Approximate values from a learned model:

compound, symmetry, theory, interband contribution to ε2 at 5 eV
tetragonal Hf3InCu4Ge12, I4/m, ML-r²SCAN, 10
monoclinic La3Co4Zn2, C2/m, ML-r²SCAN, 5.5
Y12In2Ni2Au, Immm, ML-r²SCAN, 5.3
triclinic La3OsAl, P-1, ML-r²SCAN, 7.1
tetragonal Ca2Nb2AsSeO, P4/nmm, ML-r²SCAN, 7.1
IrPd3Te8, C2/m, ML-r2SCAN+rVV10, 4.8
MgTiAlFe8CoRh, P4mm, ML-r²SCAN, 6.9
monoclinic CaLa2AgNi, Cm, ML-r²SCAN, 4.1
tetragonal Hf3TaFe8Si2P4, P4_2/mnm, ML-r²SCAN, 11
rhombohedral Lu3MgRh4, R-3m, ML-r²SCAN, 11
trigonal GeScPd2P2, P-3m1, ML-r²SCAN, 7.9
orthorhombic Rh2SbAs, Pmn2_1, ML-r²SCAN, 12
Nb2Pd9Bi, P4/mmm, ML-r²SCAN, 7.4
hexagonal Cu6PdAl, P-6m2, ML-r²SCAN, 6.0
Ca3Sc5Mn2Cu2As10, R-3, ML-r²SCAN, 8.2
hexagonal LaPdCu4, P-6m2, ML-r²SCAN, 6.5